Surrogate-model predictions

A Lu atom occupying a Hf site paired with Lu replacing a Hf atom in polar orthorhombic HfO2 was studied in surrogate HSE06, where its binding energy (positive if they attract) (Lu_Hf(0) + Lu_Hf(0) → Lu_Hf–Lu_Hf(0)) equals 0.73 eV.
Within estimated HSE06, interstitial C next to interstitial Cl in diamond is found to have a binding energy (positive if they attract) (between neutral defects) of 4.43 eV.
Within ML-estimated HSE06, the B_Al-Co_i pair in wurtzite AlN (P63mc) is found to have a binding energy, neutral complex from neutral partners of 0.98 eV.
The nearest-neighbour pair of a single Nb atom replacing W and the Re_W substitutional defect in tungstenite (WS2) (P63/mmc) was studied in ML-HSE06, where its charge-neutral pair binding energy equals 1.49 eV.
The Mn_Al-Cr_i pair in rhombohedral LaAlO3 (R-3c) was studied in ML-HSE06, where its binding energy for Mn_Al(+2) + Cr_i(+3) → Mn_Al–Cr_i(+5) equals -0.63 eV.
Within ML-HSE06, the Ca_Ga-Re_Ga complex in wurtzite GaN (P63mc) is found to have a complex binding energy, Ca_Ga(-1) + Re_Ga(+3) → Ca_Ga–Re_Ga(+2) of 1.55 eV.
The Be_Zr-Ta_Zr complex in monoclinic ZrO2 was studied in ML-estimated HSE06, where its binding energy (positive if they attract) (Be_Zr(+1) + Ta_Zr(+1) → Be_Zr–Ta_Zr(+2)) equals 0.08 eV.
The Zr_Sn-H_i complex in rutile SnO2 was studied in ML-HSE06, where its binding energy when E_F lies at the valence band's top equals 0.01 eV.
Within surrogate HSE06, a Lu_Al substitution paired with a Mn_i interstitial in θ-Al2O3 is found to have a binding energy (positive if they attract) (Lu_Al(0) + Mn_i(-1) → Lu_Al–Mn_i(-1)) of 0.56 eV.
Within ML-hybrid DFT (HSE06), phosphorus at a substitutional site complexed with vanadium in an interstitial position in diamond cubic silicon (Fd-3m) is found to have a binding energy (positive if they attract) (Fermi level at mid-gap) of -0.22 eV.
The 1NN complex of As on the Zr sublattice with the P_O substitutional defect in HfZrO4 (Pc) (an ordered alloy) was studied in ML-HSE06, where its pair binding energy at total charge +4 equals 1.55 eV.
A complex of a phosphorus atom occupying a copper site and sulfur replacing an oxygen atom in cuprite (Cu2O) was studied in ML-estimated HSE06, where its energy released by the reaction P_Cu(+1) + S_O(0) → P_Cu–S_O(+1) equals 0.16 eV.
A tellurium atom occupying a phosphorus site beside boron substituting for indium in zinc-blende InP was studied in ML-predicted HSE06, where its neutral-state association energy equals 0.25 eV.
Within ML-HSE06, a complex of a Na_Sr substitution and silicon at a strontium site in tetragonal SrTiO3 (I4/mcm) is found to have a stabilization energy of the pair in Na_Sr(-1) + Si_Sr(0) → Na_Sr–Si_Sr(-1) of -0.06 eV.
Within ML-estimated HSE06, Si on Cd's site next to Sn on Cd's site in zinc-blende CdTe is found to have a binding energy of the complex formed via Si_Cd(+2) + Sn_Cd(+2) → Si_Cd–Sn_Cd(+4) of -0.94 eV.
Al at a Si site next to a Sc atom occupying a Si site in quartz (SiO2) (P3221) was studied in ML-predicted HSE06, where its pair binding energy at total charge -1 equals 0.63 eV.
Within ML-estimated HSE06, a Cl atom at an interstitial site next to an extra, interstitial O atom in germanium is found to have a binding energy (positive if they attract) (Cl_i(+1) + O_i(0) → Cl_i–O_i(+1)) of 0.62 eV.
Be occupying one Ga site paired with Fe at a site normally held by Ga at nearest-neighbour distance in zinc-blende GaAs (F-43m) was studied in ML-predicted HSE06, where its energy released by the reaction Be_Ga(-1) + Fe_Ga(0) → Be_Ga–Fe_Ga(-1) equals 0 eV.
A defect pair of interstitial hydrogen and interstitial vanadium in zincite (ZnO) was studied in estimated HSE06, where its binding energy (positive if they attract) (Fermi level at the valence band's top) equals -1.19 eV.
Within ML-estimated HSE06, Fe at an interstitial site as a nearest neighbour of substitutional I on the O site in α-SnO (P4/nmm) is found to have a binding energy for I_O(+1) + Fe_i(+2) → I_O–Fe_i(+3) of -0.42 eV.
Within ML-estimated HSE06, substitutional Zr on the B site as a nearest neighbour of a single Sn atom replacing B in cubic BN is found to have a binding energy, neutral complex from neutral partners of 1.67 eV.
Within ML-HSE06, Si occupying one Se site as a nearest neighbour of a single Cd atom replacing Zn in sphalerite ZnSe is found to have a neutral-state association energy of 0.36 eV.
The nearest-neighbour pair of interstitial Cr and the P-on-Si substitution in 4H-SiC was studied in surrogate HSE06, where its binding energy (positive if they attract) (between neutral defects) equals 1.08 eV.
P substituting for Si and substitutional Sn on the Si site side by side in beta-Si3N4 (P63/m) was studied in surrogate HSE06, where its binding energy (positive if they attract) (P_Si(+1) + Sn_Si(0) → P_Si–Sn_Si(+1)) equals 0.14 eV.